# Estimates from a network trained on simulations for possibly hypothetical materials (not simulated directly)

We ran ML-HSE06 hybrid DFT on triclinic AsTeS₂ (P1) and found that its estimated band gap E_g is 1.61 eV. When F-43m CuI(100) on I4/mmm Sr4As2O(110) is calculated with ML-r²SCAN+rVV10 with HSE06 band edges, the valence band offset E_v(film) − E_v(substrate) is -0.68 eV.